Predictions of a model fitted to DFT.

1. BeSiAsP (No. 24): ML-r2SCAN meta-GGA largest thickness coupling k2 0.2 %
2. Ba3Ta6Ge4O26 (No. 189): ML-r2SCAN meta-GGA largest thickness coupling k2 0.5 %
3. NaCrF4 (No. 189): ML-r2SCAN+U and HSE06 largest thickness coupling k2 0.2 %
4. CaZnOSe (P213): ML-r2SCAN meta-GGA largest thickness coupling k2 2.0 %
5. Mg4BeS5 (No. 82): ML-r2SCAN+rVV10 and r2SCAN largest thickness coupling k2 1.2 %
6. SrCu2GeSe4 (P3121): ML-r2SCAN+rVV10 and r2SCAN largest thickness coupling k2 0.0 %
7. Mg2Nb2O7 (No. 36): ML-r2SCAN meta-GGA largest thickness coupling k2 10.2 %
8. YNb7O19 (P-6c2): ML-r2SCAN meta-GGA largest thickness coupling k2 0.1 %